Sc3CoC4 on top of F-terminated diamond(111) by ML-r2SCAN with HSE06 band edges (remark: this method failed a lab check) -> φ_Bn 0.95 eV
TlPt2Se3 (P-3m1), Se-site P by ML-r2SCAN with HSE06 band edges (remark: further charges may be stable) -> acceptor ionization energy (0/-) 0.43 eV